Surrogate-model predictions

ML-estimated HSE06 gives Sn at a site normally held by Si with the S-on-Si substitution as its nearest neighbour in 4H-SiC an equilibrium binding energy at mid-gap of 0.05 eV.

surrogate HSE06 gives a complex of a Be_Zr substitution and substitutional Zn on the Hf sublattice in HfZrO4 (Pc) (an ordered alloy) a binding energy (positive if they attract) (Be_Zr(+1) + Zn_Hf(0) → Be_Zr–Zn_Hf(+1)) of 1.44 eV.

surrogate HSE06 gives the first-neighbour pair formed by substitutional As on the Si site and substitutional Ag on the Ge site in zinc-blende SiGe (F-43m) (an ordered alloy) a binding energy when E_F lies at the conduction band's bottom of 1.17 eV.

ML-estimated HSE06 gives the nearest-neighbour configuration of Mo occupying one In site and an extra K atom between lattice sites in bixbyite In2O3 (Ia-3) a binding energy with the Fermi level at the host's own trapped hole's level of -0.99 eV.

surrogate HSE06 predicts that the Ti_Sc-Zn_Sc pair in cubic Sc2O3 has a stabilization energy of the pair in Ti_Sc(-1) + Zn_Sc(-1) → Ti_Sc–Zn_Sc(-2) of -0.04 eV.

ML-HSE06 predicts that Br substituting for O in the first coordination shell of one Ta atom in place of a host Hf atom in monoclinic HfO2 has a binding energy (positive if they attract) (Br_O(+1) + Ta_Hf(-1) → Br_O–Ta_Hf(0)) of 0.86 eV.

surrogate HSE06 predicts that K replacing a Zn atom beside C substituting for Zn in zinc-blende ZnS has an equilibrium binding energy at mid-gap of 1.46 eV.

ML-estimated HSE06 predicts that Ca occupying one Ga site directly beside a single Fe interstitial in wurtzite GaN has a stabilization energy of the pair in Ca_Ga(-1) + Fe_i(0) → Ca_Ga–Fe_i(-1) of 0.36 eV.

ML-predicted HSE06 predicts that a complex of S on the O site and Zr replacing an Al atom in alpha-Al2O3 (R-3c) has a binding energy of the -2 complex of 0.72 eV.

surrogate HSE06 gives the Cr_i-Na_i complex in cubic AlAs a pair binding energy at total charge +3 of -0.53 eV.

ML-predicted HSE06 gives a complex of Na at a B site and Ni on the B site in hexagonal BN a binding energy (positive if they attract) (Fermi level at the conduction band's bottom) of -1.41 eV.

ML-predicted HSE06 gives a cobalt interstitial next to a K_i interstitial in diamond cubic Si (Fd-3m) a fixed-charge binding energy (q = +1) of 0.12 eV.